Machine-learning estimates, not calculations

Task: estimate the estimated r2SCAN+rVV10 result for cubic germanium (111) with a hexagonal titanium (10-11) overlayer (remark: this method failed a lab check: work of separation).
Answer: work of separation 2.95 J/m²

Task: estimate the estimated r2SCAN+rVV10 result for rhombohedral Ba2BiSbO6 (11-20) with a tetragonal Mo3B2 (201) overlayer (remark: this method failed a lab check: work of separation).
Answer: work of separation 2.14 J/m²